At the ML-r2SCAN+rVV10 with HSE06 band edges level, Cr(110) on a rutile-structured GeO2(101) substrate shows a barrier height Φ_Bn of 0.40 eV.

At the ML-r2SCAN+rVV10 with HSE06 band edges level, Au(001) on Nb2O5(100) (B-type pentoxide structure) shows a barrier height Φ_Bn of 0.42 eV.

According to ML-r2SCAN+rVV10 with HSE06 band edges, Sn(100) on Ta2O5(100) (B-type pentoxide structure) has a barrier height Φ_Bn of 0.47 eV.

At the ML-r2SCAN+rVV10 with HSE06 band edges level, Os(0001) on an AlN(11−20) substrate shows a barrier height Φ_Bn of 3.16 eV.

At the ML-r2SCAN+rVV10 with HSE06 band edges level, Au(111) on an YOF(0001) substrate shows a barrier height Φ_Bn of 4.05 eV.

According to ML-r2SCAN+rVV10 with HSE06 band edges, TiAl(101) on KMgF3(110) (cubic perovskite structure) has a barrier height Φ_Bn of 2.70 eV.

At the ML-r2SCAN+rVV10 with HSE06 band edges level, Pt3Sn(111) on ZrO2(101) (tetragonal zirconia structure) shows a barrier height Φ_Bn of 2.18 eV.

At the ML-r2SCAN+rVV10 with HSE06 band edges level, Pb(001) on an YF3(001) substrate shows a barrier height Φ_Bn of 4.23 eV.

At the ML-r2SCAN+rVV10 with HSE06 band edges level, Y(0001) on a MgF2(110) substrate shows a barrier height Φ_Bn of 1.87 eV.

According to ML-r2SCAN+rVV10 with HSE06 band edges, Na(110) on SnO2(110) (rutile structure) has a barrier height Φ_Bn of -0.67 eV.

At the ML-r2SCAN+rVV10 with HSE06 band edges level, Fe(110) on BaSO4(100) (baryte structure) shows a barrier height Φ_Bn of 3.02 eV.

At the ML-r2SCAN+rVV10 with HSE06 band edges level, Ga(010) on a MgGa2O4(001) substrate shows a barrier height Φ_Bn of 1.66 eV.

At the ML-r2SCAN+rVV10 with HSE06 band edges level, Ca(111) on a corundum-structured Al2O3(11−20) substrate shows a barrier height Φ_Bn of 2.46 eV.

At the ML-r2SCAN+rVV10 with HSE06 band edges level, Cr(110) on YAlO3(100) (orthorhombic perovskite structure) shows a barrier height Φ_Bn of 2.74 eV.

At the ML-r2SCAN+rVV10 with HSE06 band edges level, Be(0001) on a MgWO4(010) substrate shows a barrier height Φ_Bn of 1.02 eV.

At the ML-r2SCAN+rVV10 with HSE06 band edges level, Pt3Sn(111) on a Ti-terminated CaTiO3(010) substrate shows a barrier height Φ_Bn of 0.89 eV.

At the ML-r2SCAN+rVV10 with HSE06 band edges level, Cd(0001) on a CaF2(110) substrate shows a barrier height Φ_Bn of 4.03 eV.

At the ML-r2SCAN+rVV10 with HSE06 band edges level, W(110) on La2O3(0001) (A-type sesquioxide structure) shows a barrier height Φ_Bn of 1.45 eV.

According to ML-r2SCAN+rVV10 with HSE06 band edges, Bi(0001) on InTaO4(−111) (wolframite structure) has a barrier height Φ_Bn of 2.02 eV.

According to ML-r2SCAN+rVV10 with HSE06 band edges, Ru(0001) on a KBr(110) substrate has a barrier height Φ_Bn of 2.08 eV.

According to ML-r2SCAN+rVV10 with HSE06 band edges, Os(0001) on a polar orthorhombic hafnia-structured ZrO2(210) substrate has a barrier height Φ_Bn of 2.38 eV.

According to ML-r2SCAN+rVV10 with HSE06 band edges, Cu3Au(111) on a Sc2O3(110) substrate has a barrier height Φ_Bn of 2.53 eV.

According to ML-r2SCAN+rVV10 with HSE06 band edges, Ru(0001) on Ta3N5(011) (pseudobrookite structure) has a barrier height Φ_Bn of 0.35 eV.

According to ML-r2SCAN+rVV10 with HSE06 band edges, Mo(110) on BeAl2O4(101) (olivine structure) has a barrier height Φ_Bn of 4.16 eV.

At the ML-r2SCAN+rVV10 with HSE06 band edges level, Rh(001) on Li2O(111) (antifluorite structure) shows a barrier height Φ_Bn of 4.39 eV.

According to ML-r2SCAN+rVV10 with HSE06 band edges, Na(110) on an AlN(11−20) substrate has a barrier height Φ_Bn of 2.30 eV.

At the ML-r2SCAN+rVV10 with HSE06 band edges level, Co(0001) on CaF2(110) (fluorite structure) shows a barrier height Φ_Bn of 4.28 eV.

At the ML-r2SCAN+rVV10 with HSE06 band edges level, Sc(0001) on a Sr-terminated SrHfO3(010) substrate shows a barrier height Φ_Bn of 1.03 eV.

According to ML-r2SCAN+rVV10 with HSE06 band edges, Rh(111) on Hf-ended SrHfO3(101) (orthorhombic perovskite structure) has a barrier height Φ_Bn of 3.08 eV.

According to ML-r2SCAN+rVV10 with HSE06 band edges, Tl(0001) on CaWO4(112) (scheelite structure) has a barrier height Φ_Bn of 0.93 eV.

At the ML-r2SCAN+rVV10 with HSE06 band edges level, Sn(100) on Sr-ended SrHfO3(101) (orthorhombic perovskite structure) shows a barrier height Φ_Bn of 2.23 eV.

According to ML-r2SCAN+rVV10 with HSE06 band edges, In(101) on Sc2O3(110) (bixbyite structure) has a barrier height Φ_Bn of 1.93 eV.